Predictions of a model fitted to DFT for possibly hypothetical materials

ML-r2SCAN shifted to the HSE06 gap predicts that Y4Sc4S3O9 [P21/m] has a birefringence in the long-wavelength limit of 0.054.
ML-DFT-r2SCAN predicts that AgCu2 [I4/mmm] has a cohesion energy of 3.44 eV/atom.